Approximate values from a learned model for known or invented materials (not simulated directly):

ML-r2SCAN predicts that Sr3BSb3(0001) surface (space group P6_3/m) has a surface energy of 0.38 J/m².

ML-HSE06+SOC gives the Al0.4375Ga0.5625As0.5625P0.4375/In0.25Al0.75P heterojunction on a (001) GaAs substrate (remark: this method failed a lab check) a hole barrier from the first layer into the second of 0.45 eV.